Machine-learning estimates, not calculations

At the surrogate r2SCAN+rVV10 level, B2 HoRh(111) on top of cubic AlAs(100) (remark: this method failed a lab check: work of separation) shows an ideal work of separation of 2.85 J m-2.